Task: estimate the ML-r2SCAN+rVV10 result for a (0001) slab of Mg2Ga2Se3Te2 [P-3m1, no. 164] (from the bulk band edges).
Answer: conduction band minimum below the vacuum level 3.96 eV

Task: estimate the ML-r2SCAN+rVV10 result for the (110) surface of CsI [Pm-3m] (from the bulk band edges).
Answer: conduction band minimum below the vacuum level 0.98 eV

Task: estimate the ML-HSE06 result for a (321) slab of BaNd2ZnS5 [I4/mcm, no. 140] (from the bulk band edges) (remark: 4f levels left out).
Answer: conduction band minimum below the vacuum level 3.56 eV

Task: estimate the ML-r²SCAN result for a (100) slab of copper cadmium tin sulfide (Cu2CdSnS4) [I-4, no. 82] (from the bulk band edges).
Answer: conduction band minimum below the vacuum level 5.19 eV

Q: What does ML-HSE06 give for the (40-1) surface of BaRaGeTe2Se2 [C2/m] (from the bulk band edges)?
A: The conduction band minimum below the vacuum level is 3.20 eV.

Task: estimate the ML-HSE06 result for a (110) slab of Mg2Ge3O8 [C2/m, no. 12] (from the bulk band edges).
Answer: conduction band minimum below the vacuum level 3.47 eV

Task: estimate the ML-HSE06 result for the (110) surface of Bi3GaS6 [Cmc21] (from the bulk band edges).
Answer: conduction band minimum below the vacuum level 4.22 eV

Task: estimate the ML-r2SCAN+rVV10 result for a (010) slab of BaGeS2 [P2_1/c, no. 14] (from the bulk band edges).
Answer: conduction band minimum below the vacuum level 2.17 eV

Task: estimate the ML-HSE06 result for a (310) slab of ordered Ba0.8Ca0.2F2 [I4/m, no. 87] (from the bulk band edges).
Answer: conduction band minimum below the vacuum level -0.28 eV

Task: estimate the ML-r2SCAN+U result for a (131) slab of ScCo3O6 [C2/m, no. 12] (from the bulk band edges).
Answer: conduction band minimum below the vacuum level 3.73 eV

Q: What does ML-r²SCAN give for a (105) slab of ZrSnS4 [I4_1/amd, no. 141] (from the bulk band edges)?
A: The conduction band minimum below the vacuum level is 5.63 eV.

Q: What does ML-r2SCAN+rVV10 give for a (011) slab of C12H12BN8In [P-1, no. 2] (from the bulk band edges)?
A: The conduction band minimum below the vacuum level is 1.74 eV.

Task: estimate the ML-r²SCAN result for a (111) slab of BaSeF [C2/m, no. 12] (from the bulk band edges).
Answer: conduction band minimum below the vacuum level 2.25 eV

Q: What does ML-r²SCAN give for a (100) slab of rubidium niobate (RbNbO3) [Pbcm, no. 57] (from the bulk band edges)?
A: The conduction band minimum below the vacuum level is 0.87 eV.

Q: What does ML-HSE06 give for the (010) surface of Ni(OH)F [P212121] (from the bulk band edges)?
A: The conduction band minimum below the vacuum level is 1.78 eV.

Task: estimate the ML-r²SCAN result for a (010) slab of PrBiO3 [Pnma, no. 62] (from the bulk band edges) (remark: 4f levels left out).
Answer: conduction band minimum below the vacuum level 1.58 eV

Q: What does ML-r²SCAN give for a (11-20) slab of beryllium selenide (BeSe) [P6_3mc, no. 186] (from the bulk band edges)?
A: The conduction band minimum below the vacuum level is 2.64 eV.

Q: What does ML-HSE06 give for a (001) slab of Si7ZrO16 [P1, no. 1] (from the bulk band edges)?
A: The conduction band minimum below the vacuum level is 2.69 eV.

Q: What does ML-r2SCAN+rVV10 give for a (011) slab of C7H6CuW2N4O7 [P-1, no. 2] (from the bulk band edges)?
A: The conduction band minimum below the vacuum level is 5.21 eV.

Q: What does ML-r²SCAN give for a (110) slab of K5MnZrNbO5F6 [P4, no. 75] (from the bulk band edges)?
A: The conduction band minimum below the vacuum level is 0.82 eV.

Q: What does ML-r2SCAN+U give for a (100) slab of MnSiS3 [P2_1/c, no. 14] (from the bulk band edges)?
A: The conduction band minimum below the vacuum level is 3.87 eV.

Task: estimate the ML-r²SCAN result for a (110) slab of strontium metaborate (SrB2O4) [Pccn, no. 56] (from the bulk band edges).
Answer: conduction band minimum below the vacuum level 0.58 eV

Q: What does ML-HSE06 give for a (112) slab of HfTiFe2Ir2Al2 [P-4m2, no. 115] (from the bulk band edges)?
A: The conduction band minimum below the vacuum level is 3.29 eV.

Q: What does ML-r²SCAN give for the (010) surface of SrRhO(BO3) [Pccn] (from the bulk band edges)?
A: The conduction band minimum below the vacuum level is 2.04 eV.

Q: What does ML-r²SCAN give for a (10-5) slab of AuAsOS [P2_1, no. 4] (from the bulk band edges)?
A: The conduction band minimum below the vacuum level is 3.63 eV.

Task: estimate the ML-r²SCAN result for a (21-2) slab of MgAl2Si2O8 [P-1, no. 2] (from the bulk band edges).
Answer: conduction band minimum below the vacuum level 2.70 eV

Q: What does ML-HSE06 give for a (101) slab of CsLi6(BO3)2F [Pnma, no. 62] (from the bulk band edges)?
A: The conduction band minimum below the vacuum level is -0.74 eV.

Task: estimate the ML-HSE06 result for a (001) slab of Cs3NaNi2S3O13 [P2_12_12_1, no. 19] (from the bulk band edges).
Answer: conduction band minimum below the vacuum level 0.60 eV

Task: estimate the ML-HSE06 result for a (001) slab of yavapaiite-type SrGe(PO4)2 [C2/m, no. 12] (from the bulk band edges).
Answer: conduction band minimum below the vacuum level -1.08 eV

Task: estimate the ML-HSE06 result for a (010) slab of AgAlSSe [Cm, no. 8] (from the bulk band edges).
Answer: conduction band minimum below the vacuum level 3.85 eV

Task: estimate the ML-HSE06 result for the (110) surface of Mg3Hg(SO4)4 [P-4m2] (from the bulk band edges).
Answer: conduction band minimum below the vacuum level 4.97 eV

Task: estimate the ML-r²SCAN result for a (112) slab of Sr3TlO4F [I4/mcm, no. 140] (from the bulk band edges).
Answer: conduction band minimum below the vacuum level 2.08 eV